Machine-learning estimates, not calculations

* TiO2 in P42/mnm, Cr migration by the interstitial mechanism, rutile, charge +6: ML-r2SCAN migration barrier 0.85 eV
* ZrSiO4 (zirconium(IV) silicate) in I4_1/amd, tetragonal, Ca–Cu defect pair (Ca_Si–Cu_i): ML-predicted HSE06 binding energy (positive if they attract) (Ca_Si(-2) + Cu_i(+2) → Ca_Si–Cu_i(0)) 2.23 eV
* C in Fd-3m, O on C's site next to interstitial N: ML-predicted HSE06 (remark: shallow levels aren't counted) transition level above valence band (+1/0) 1.8 eV
* HfZrO4 in Pc, Y on Zr's site next to a vacancy of Zr, an ordered alloy: ML-HSE06 binding energy (positive if they attract) (Y_Zr(0) + v_Zr(0) → Y_Zr–v_Zr(0)) 0.87 eV
* YOF in R-3m, As migration by the interstitial mechanism, rhombohedral, charge +3: ML-estimated r2SCAN migration barrier 1.87 eV
* Si (elemental silicon), N–Na defect pair (N_Si–Na_i): surrogate HSE06 (remark: shallow levels aren't counted) transition level above valence band (+1/0) 0.07 eV
* zinc blende boron monoarsenide, migration of the Hf interstitial, neutral charge state: ML-estimated HSE06 migration barrier 2.68 eV
* rutile tin(IV) oxide, migration of the Br interstitial, 1- charge state: ML-estimated HSE06 migration barrier 0.34 eV